{"compound": "triclinic Ru₃Al₂Si₃", "space_group": "P-1, No. 2", "system": "native Ru interstitial (Ruᵢ)", "method": "ML-HSE06 hybrid DFT", "remark": "further charges may be stable", "acceptor level (0/−1) above Ev [eV]": 0.19}
{"compound": "rhombohedral Sn(SeS₃)₂", "space_group": "R3c, No. 161", "system": "S vacancy (V_S)", "method": "ML-HSE06 hybrid DFT", "remark": "further charges may be stable", "acceptor level (0/−1) above Ev [eV]": 1.64}
{"compound": "ZnAlSbTe", "space_group": "R3m", "system": "Li on Zn's site", "method": "ML-DD-RSH-CAM", "remark": "further charges may be stable", "acceptor level (0/−1) above Ev [eV]": 0.04}
{"compound": "cubic CdTe", "space_group": "F-43m, No. 216", "system": "Cd-site Pt (Pt_Cd)", "method": "ML-r²SCAN+rVV10 with HSE06 band edges", "remark": "further charges may be stable", "acceptor level (0/−1) above Ev [eV]": 0.99}
{"compound": "trigonal Mg₂SiO₄", "space_group": "P-3m1, No. 164", "system": "Mg-site Ni (Ni_Mg)", "method": "ML-DD-RSH-CAM", "remark": "further charges may be stable", "acceptor level (0/−1) above Ev [eV]": 7.25}
{"compound": "orthorhombic CdSnAsP", "space_group": "I2₁2₁2₁, No. 24", "system": "Sn-site Al (Al_Sn)", "method": "ML-r²SCAN+rVV10 with HSE06 band edges", "remark": "further charges may be stable", "acceptor level (0/−1) above Ev [eV]": 0.01}
{"compound": "monoclinic RaGa₂Si₂O₈", "space_group": "C2/c, No. 15", "system": "Ga on the Si site (Ga_Si)", "method": "ML-r²SCAN with HSE06 band edges", "remark": "further charges may be stable", "acceptor level (0/−1) above Ev [eV]": 1.85}
{"compound": "tetragonal MgCdS₂", "space_group": "P4/mmm, No. 123", "system": "S on the Cd site (S_Cd)", "method": "ML-HSE06 hybrid DFT", "remark": "further charges may be stable", "acceptor level (0/−1) above Ev [eV]": 1.18}
{"compound": "trirutile Bi₂MgO₆", "system": "Bi-site Sn (Sn_Bi)", "method": "ML-HSE06 hybrid DFT", "remark": "further charges may be stable", "acceptor level (0/−1) above Ev [eV]": 0.52}
{"compound": "kappa-Al₂O₃", "system": "O-site vanadium", "method": "ML-HSE06 hybrid DFT", "remark": "further charges may be stable", "acceptor level (0/−1) above Ev [eV]": 4.60}
{"compound": "SrCuSeF", "space_group": "P4/nmm", "system": "S on F's site", "method": "ML-r²SCAN with HSE06 band edges", "remark": "further charges may be stable", "acceptor level (0/−1) above Ev [eV]": 0.08}
{"compound": "Y2Hf2O5Se2", "space_group": "I4/mmm", "system": "P on O's site", "method": "ML-r²SCAN with HSE06 band edges", "remark": "further charges may be stable", "acceptor level (0/−1) above Ev [eV]": 0.76}
{"compound": "triclinic C₂₀H₂₈NiS₆", "space_group": "P-1, No. 2", "system": "Ni-site vanadium", "method": "ML-r²SCAN with HSE06 band edges", "remark": "further charges may be stable", "acceptor level (0/−1) above Ev [eV]": 2.14}
{"compound": "monoclinic BaAlF₅", "space_group": "C2/c, No. 15", "system": "native F interstitial (Fᵢ)", "method": "ML-HSE06 hybrid DFT", "remark": "further charges may be stable", "acceptor level (0/−1) above Ev [eV]": 2.38}
{"compound": "KAl5P4Te2", "space_group": "I-4m2", "system": "Se on P's site", "method": "ML-r²SCAN+rVV10 with HSE06 band edges", "remark": "further charges may be stable", "acceptor level (0/−1) above Ev [eV]": 1.56}
{"compound": "monoclinic PdGeO4", "space_group": "C2/m, monoclinic", "system": "samarium dopant on a palladium site", "method": "ML-HSE06 hybrid DFT", "remark": "further charges may be stable; 4f levels left out", "acceptor level (0/−1) above Ev [eV]": 1.16}
{"compound": "orthorhombic RbTbS₂O₈", "space_group": "Pbcn, No. 60", "system": "H at an interstitial site (Hᵢ)", "method": "ML-r²SCAN with HSE06 band edges", "remark": "further charges may be stable; 4f levels left out", "acceptor level (0/−1) above Ev [eV]": 4.26}
{"compound": "tetragonal BeZnTe₂", "space_group": "P-4m2, No. 115", "system": "Zn vacancy (V_Zn)", "method": "ML-HSE06 hybrid DFT", "remark": "further charges may be stable", "acceptor level (0/−1) above Ev [eV]": 0.25}
{"compound": "monoclinic NbOP", "space_group": "P2₁/c, No. 14", "system": "P on the O site (P_O)", "method": "ML-r²SCAN with HSE06 band edges", "remark": "further charges may be stable", "acceptor level (0/−1) above Ev [eV]": 0.56}
{"compound": "tetragonal CO₂", "space_group": "P4₂/nmc, No. 137", "system": "C-site Au (Au_C)", "method": "ML-r²SCAN with HSE06 band edges", "remark": "further charges may be stable", "acceptor level (0/−1) above Ev [eV]": 3.81}
{"compound": "orthorhombic Zn₂GeO₄", "space_group": "Imma, No. 74", "system": "Ge-site Si (Si_Ge)", "method": "ML-HSE06 hybrid DFT", "remark": "further charges may be stable", "acceptor level (0/−1) above Ev [eV]": 3.60}
{"compound": "MgSiAsP", "space_group": "Cc", "system": "B on Si's site", "method": "ML-r²SCAN with HSE06 band edges", "remark": "further charges may be stable", "acceptor level (0/−1) above Ev [eV]": 0.20}
{"compound": "orthorhombic BaLaAuSSe₂", "space_group": "Cmcm, No. 63", "system": "Au vacancy (V_Au)", "method": "ML-HSE06 hybrid DFT", "remark": "further charges may be stable", "acceptor level (0/−1) above Ev [eV]": 0.05}
{"compound": "monoclinic BaAs₂O₆", "space_group": "C2/c, No. 15", "system": "Ba-site K (K_Ba)", "method": "ML-r²SCAN with HSE06 band edges", "remark": "further charges may be stable", "acceptor level (0/−1) above Ev [eV]": 1.31}
{"compound": "triclinic Ge₈TeSe₄S₃", "space_group": "P1, No. 1", "system": "Ge vacancy (V_Ge)", "method": "ML-HSE06 hybrid DFT", "remark": "further charges may be stable", "acceptor level (0/−1) above Ev [eV]": 0.03}
{"compound": "cubic MgCd₃O₄", "space_group": "P-43m, No. 215", "system": "O-site N (N_O)", "method": "ML-HSE06 hybrid DFT", "remark": "further charges may be stable", "acceptor level (0/−1) above Ev [eV]": 1.81}
{"compound": "monoclinic SrSbAsO₆", "space_group": "C2/m, No. 12", "system": "O vacancy (V_O)", "method": "ML-HSE06 hybrid DFT", "remark": "further charges may be stable", "acceptor level (0/−1) above Ev [eV]": 4.44}
{"compound": "Ag2BeSiSe4", "space_group": "I-4", "system": "Ag vacancy", "method": "ML-HSE06 hybrid DFT", "remark": "further charges may be stable", "acceptor level (0/−1) above Ev [eV]": 0.09}
{"compound": "orthorhombic K₂UAs₂O₉", "space_group": "Pmmn, No. 59", "system": "O-site C (C_O)", "method": "ML-r²SCAN with HSE06 band edges", "remark": "further charges may be stable", "acceptor level (0/−1) above Ev [eV]": 3.34}
{"compound": "ErMoO4F", "space_group": "P21/c", "system": "Co on Mo's site", "method": "ML-HSE06 hybrid DFT", "remark": "further charges may be stable; 4f levels left out", "acceptor level (0/−1) above Ev [eV]": 1.82}
{"compound": "SrDyAuTe3", "space_group": "Pnma", "system": "Dy vacancy", "method": "ML-r²SCAN+rVV10 with HSE06 band edges", "remark": "further charges may be stable; 4f levels left out", "acceptor level (0/−1) above Ev [eV]": 0.04}
{"compound": "monoclinic CaP₂O₆", "space_group": "C2/m, No. 12", "system": "native P interstitial (Pᵢ)", "method": "ML-HSE06 hybrid DFT", "remark": "further charges may be stable", "acceptor level (0/−1) above Ev [eV]": 4.76}